# Learned estimates of DFT results for known or invented materials

According to ML-HSE, V12NiSr3O32 in Cm, no. 8 has a predicted band-gap energy of 2.0 eV. At the ML-r2SCAN+rVV10 level, amorphous Te89H11 at 2.196 g/cm³ (remark: a learned potential made the glass) shows a formation energy of 0.2 eV atom⁻¹. According to ML-r²SCAN, largely disordered Sr3Nb deposited on a-HfSiO4 (remark: a learned potential made the glass; this method failed a lab check) has an effective workfunction Φ_eff of 3.6 eV. At the ML model of the study of a defect (r2SCAN, against HSE06's band edges) level, Al replacing Zr in TaZrN3 in Pnma, no. 62 (remark: further charges may be stable) shows an energy of formation of the defect with the Fermi energy at the gap centre, in the growth limit that favours it of 2.7 eV. According to ML-r²SCAN, Co4AuIr in P4/mmm has a bulk modulus of 207 GPa. According to ML-r²SCAN, the (001) surface of SmCu2Ge2 in I4/mmm has an E_ads(H) from r2SCAN of -0.4 eV. According to ML-GGA-PBEsol, the (211) surface of ZrCu4Co in F-43m has an E_surf of 2.1 J/m^2. At the ML-HSE06 + SOC level, AlP0.6875Sb0.3125/In0.5Al0.5As on GaAs(001) (remark: this method failed a lab check) shows a valence band lineup (AlP0.6875Sb0.3125 measured from In0.5Al0.5As) of 0.0 eV. At the ML-r2SCAN+rVV10 level, a neutral Te vacancy in GeAsTe3 in P-31m, no. 162 (in the tellurium-rich limit) shows an energy of formation of 0.9 eV. According to ML-r2SCAN with hybrid band edges, a-GaO1.29N0.14 on 4H-SiC (remark: a learned potential made the glass; this method failed a lab check) has a conduction band offset (Ga1O1.29N0.14 relative to 4H-SiC) of -1.1 eV. According to ML-r²SCAN, a (100)-oriented Ta2CaN3 surface in Pnma, no. 62 has an E_surf of 1.4 J/m^2. According to ML-HSE, TiPbSe in Pca2_1, no. 29 has a predicted band-gap energy of 0.0 eV. According to ML-HSE, the (130) surface of ZrS3 in Cmcm (from the bulk band edges) has a VBM depth below vacuum of 6.3 eV. According to ML-r2SCAN+rVV10 with HSE06 band edges, F-43m InP(110) on R-3m KErTe2(10-11) (remark: 4f levels left out) has a valence band lineup (InP measured from KErTe2) of -0.3 eV. According to ML-r2SCAN with HSE06 band edges, the aluminum nitride (000-1)/erbium monosulfide interface (remark: this method failed a lab check; 4f levels left out) has an n-type SBH of 2.0 eV. At the ML-r²SCAN level, a (20-1)-oriented Ta2Mn6Te18Ru4Au surface in C2/m, no. 12 shows an electron work function of 4.8 eV.